Q: What does ML-r2SCAN+rVV10 give for a-HfO2–Y2O3–SrO (71.3 mol% HfO2, 17 mol% Y2O3, 11.7 mol% SrO) (remark: a learned potential made the glass)?
A: The density ρ is 7.72 g/cm3.

Task: estimate the ML-r2SCAN+rVV10 result for amorphous (ZnO)$_{0.67}$(WO$_{3}$)$_{0.14}$(TiO$_{2}$)$_{0.12}$(SiO$_{2}$)$_{0.07}$ (remark: a learned potential made the glass).
Answer: per-atom formation energy -2.09 eV per atom

Q: What does ML-r²SCAN give for a dilute Pd dopant in hafnium metal (Hf) in P6$_{3}$/mmc?
A: The impurity solution energy relative to its pure element is -0.31 eV.

Task: estimate the ML-r²SCAN result for the (201) face of MgZrTi$_{2}$Al$_{3}$ in P4/mbm.
Answer: E$_{vac}$ − E$_{F}$ 4.06 eV

Task: estimate the ML-HSE result for amorphous Ga$_{87}$As$_{7}$Sb$_{6}$ (at.%) (remark: a learned potential made the glass).
Answer: predicted bandgap energy with band tails omitted 1.84 eV

Q: What does ML-r2SCAN+rVV10 give for the trigonal SiO$_{2}$ (10$\bar{1}$0)/cubic LiF (100) interface (remark: this method failed a lab check)?
A: The interfacial work of separation is 1.53 J/m².

Q: What does ML-r²SCAN give for Y and Ca on each other's sites in CaYAu6 in C2/m (charge: 0)?
A: The E$_{f}$ (close antisite pair) is -0.16 eV.

Task: estimate the ML-r2SCAN+U result for InCrVF$_{6}$ in P312 (remark: without LO-TO splitting).
Answer: highest phonon wavenumber at q = 0 (without LO–TO splitting) 504 cm-1